Q: What does ML-PBEsol give for the (311) surface plane of Zr-La-Ru compound ZrLaRu2 (space group Fm-3m)?
A: The electron work function is 2.98 eV.

Task: estimate the ML-HSE06 result for the (010) surface plane of scandium sesquisulfide (space group C2/m) (from the bulk band edges).
Answer: ionization potential (IP) 5.96 eV

Task: estimate the ML-r2SCAN result for a V2C/InP(001) Schottky contact.
Answer: specific interface energy γ_i 0.87 J m-2

Task: estimate the ML-r2SCAN result for the Li-Ru-In compound LiRuIn2 (space group Fm-3m).
Answer: intrinsic resistivity at 300 K 10.6 μΩ-cm

Q: What does ML-r2SCAN+rVV10 give for Pb-doped Ta2O5 glass (16 cation % Pb) (remark: a learned potential made the glass)?
A: The density is 7.70 g/cm³.

Task: estimate the ML-r2SCAN result for the calcium silver magnesium sulfide CaAg4MgS4 (space group P21).
Answer: ion-clamped dielectric constant (r²SCAN) 6.25

Task: estimate the ML-PBEsol+SOC result for FeAl2 (space group Fm-3m).
Answer: intrinsic resistivity at 300 K 39.5 μΩ-cm

Task: estimate the ML-r2SCAN+rVV10 result for K3InTe4Mo (space group Cc).
Answer: effective mass of electrons 2.57 mₑ